crystal	symmetry	method	result
Mn2ZnF6	Pnnm, No. 58	ML-r²SCAN+U and HSE06	refractive index 1.470
Cs2Ca2S3O12	P213, No. 198	ML-r²SCAN shifted to the HSE06 gap	Abbe number 77
Bi8RaBa7F40	C2/c, No. 15	ML-r²SCAN shifted to the HSE06 gap	onset of direct absorption at 10 per μm 6.55 eV
CuLuO(PO4)	Pnma	ML-r²SCAN shifted to the HSE06 gap	refractive index at long wavelengths 1.77